Estimated by a model fitted to DFT

Calculations on mobile interstitial Se [+2] in ZrO2 (P42/nmc) (tetragonal) with ML-r2SCAN yield a migration barrier of 1.53 eV.

Calculations on mobile interstitial As carrying total charge +3 in HfO2 (polar orthorhombic) with ML-predicted r2SCAN yield a hopping barrier for long-range diffusion of 2.13 eV.

With surrogate hybrid DFT (HSE06), we obtain for vanadium interstitial migration in ZnO (zinc oxide) (P6₃mc, no. 186) (wurtzite, net charge 0) a migration barrier of 1 eV.

Calculations on Zr atom at an interstitial site with charge +4 in zinc-blende ZnS with ML-r2SCAN yield a migration barrier of 1.75 eV.

With ML-estimated r2SCAN, we obtain for Fe atom at an interstitial site [+1] in BeO (wurtzite) a migration barrier of 0.85 eV.

Calculations on interstitial La [+1] in zinc-blende ZnTe with estimated HSE06 yield a migration barrier of 1.31 eV.

With ML-HSE06, we obtain for Ge(i)^0 in BN (zinc-blende) a migration barrier of 1.77 eV.

Calculations on interstitial Cl atoms carrying total charge -1 in Si (diamond-cubic) with ML-predicted r2SCAN yield a rate-limiting migration barrier of 1.29 eV.

With ML-predicted HSE06, we obtain for Te migration by the interstitial mechanism in MgO (Fm-3m) (rock-salt, charge +6) a long-range migration barrier of 4.24 eV.

Calculations on the +2 state of Cu(i) in C (diamond-cubic) with surrogate r2SCAN yield a migration barrier of 0.6 eV.

Calculations on N_Si–V_Si pair with charge 0 in 3C-SiC with ML-r2SCAN yield a long-range migration barrier of 6.26 eV.

Calculations on Mo on Ga moving with a neighbouring V_Ga [0] in GaP (F-43m) (zinc-blende) with surrogate r2SCAN yield a migration enthalpy of 2.3 eV.

With ML-r2SCAN, we obtain for diffusing Ta interstitials carrying total charge +4 in zinc-blende AlAs a hopping barrier for long-range diffusion of 2.21 eV.

Calculations on Ta migration by the interstitial mechanism in CdTe (F-43m) (zinc-blende, charge +1) with ML-estimated HSE06 yield a rate-limiting migration barrier of 1.13 eV.

Calculations on Au(i) [-1] in BAs (zinc-blende) with ML-predicted r2SCAN yield a kinetic barrier to long-range diffusion of 1.16 eV.

Calculations on Zr_N with a neighbouring V_N in TaN (WC-type) with ML-r2SCAN yield a migration barrier of 4.9 eV.

Calculations on diffusing Co interstitials in the 0 charge state in Al2O3 (R-3c) (corundum) with ML-predicted HSE06 yield a kinetic barrier to long-range diffusion of 1.72 eV.

Calculations on In_Ni + V_Ni complex in orthorhombic NiSi with ML-estimated r2SCAN yield a migration barrier of 2.61 eV.

Calculations on Si_i [+2] in CaF2 (Fm-3m) (fluorite-type) with estimated HSE06 yield a migration enthalpy of 1.49 eV.

With estimated r2SCAN, we obtain for Mn migration by the interstitial mechanism in Si3N4 (P63/m) (β-phase, charge +3) a migration barrier of 0.3 eV.

Calculations on fluorine hopping via vacancies in SrTiO3 (I4/mcm) (tetragonal, on O's site, paired with a vacancy of O, charge +1) with ML-predicted r2SCAN yield a hopping barrier for long-range diffusion of 1.86 eV.

Calculations on mobile interstitial Mn in the 0 charge state in zinc-blende ZnSe with estimated HSE06 yield an energy barrier for diffusion (excluding formation) of 0.45 eV.